Surrogate-model predictions

According to surrogate HSE06 hybrid DFT, the copper-potassium pair (Cu_Ca–K_i) in fluorite CaF2 has an association energy (Cu_Ca (q = 0) + K_i (q = +1) -> (Cu_Ca–K_i) (q = +1), energy released on pairing) of 0.68 eV.

At the surrogate HSE06 hybrid DFT level, the molybdenum-nickel pair (MoGa–NiGa) in monoclinic Ga2O3 (remark: shallow levels aren't counted) shows a transition level ε(2+/1+) measured from the VBM of 1.55 eV.

At the ML-HSE06 hybrid DFT level, the germanium-sulfur pair (GeMg–SO) in MgO shows an association energy (Ge_Mg (q = +2) + S_O (q = 0) -> (Ge_Mg–S_O) (q = +2), energy released on pairing) of 0.69 eV.

According to estimated HSE06 hybrid DFT, v_Ge-mediated Se_Ge diffusion in Ge (2- charge state) has a migration barrier of 1.39 eV.